A fitted model's guesses for materials that may not exist (not calculations)

formula & space group & functional & bulk elastic modulus [GPa] \\
\hline
Nb$_{3}$U$_{3}$K$_{4}$AsO$_{17}$ & No. 2 & ML-r²SCAN+U & 76 \\
In$_{5}$Sr$_{8}$P & No. 82 & ML-r²SCAN+rVV10 & 28.0 \\